formula & theory & remark & energy of formation ΔE$_f$ [eV per atom] \\
\hline
amorphous B69Ga31 oxide & ML-r²SCAN+rVV10 & a learned potential made the glass & -2.33 \\